Estimates, from a fitted model

For each compound: ML-estimated bulk modulus B [GPa]; ML-estimated thermal conductivity λ [W/(m K)]; ML-estimated average atomic volume [Å³]; ML-estimated melting point [kelvins]; ML-estimated Debye temperature Θ_D [kelvins]
Zn2Pr3P3O14 (R-3m): 112, 1.91, 12.16, 1561, 445
Rh0.3Ni0.7Te2: 56, 17.4, 22.9, 1169, 213
LiPb3Se3BrO12: 46.2, 0.79, 15.79, 924, 242
Rh0.29Os0.71: 355, 81, 13.87, 2687, 463
Er2Ge4N6C: 120, 4.78, 13.62, 1550, 440
EuAgTeF: 53, 1.10, 22.2, 1359, 188
Pr2Ir2S7: 104, 3.29, 19.46, 1710, 307
PrMn3Fe4O12: 188, 4.32, 10.44, 1724, 553
HoTe2Ge2: 44.7, 1.99, 26.6, 1323, 213
PrSbO3: 79, 1.86, 15.99, 1517, 302
Ta3GeSe6: 71, 2.26, 21.5, 1609, 233
Zn8BrN5: 117, 3.63, 13.28, 1497, 378
Ti0.74V0.26 (Im-3m, cubic): 106, 15.2, 16.61, 1643, 281
Nb3MnO8: 164, 2.14, 11.67, 1757, 484
Mg0.79Co0.21Se (F-43m, cubic): 51, 2.73, 24.1, 1518, 262
Hf4C5: 245, 27.1, 12.38, 3485, 545
BaCoPF: 74, 7.9, 18.68, 1455, 333
HBP4O8: 20.3, 2.80, 13.32, 536, 316
SrZnGe: 52, 2.79, 24.7, 1314, 294
Co2Ir0.1Ru0.9O4: 186, 5.4, 10.41, 1565, 417
Ca3BiCl3O3: 39.6, 1.49, 19.85, 1279, 256
NaPV2S7: 22.9, 1.40, 21.7, 938, 243
HoAl10Ru2 (I4/mmm): 115, 11.3, 16.35, 1606, 452
BaMn2O4: 111, 2.29, 12.84, 1692, 401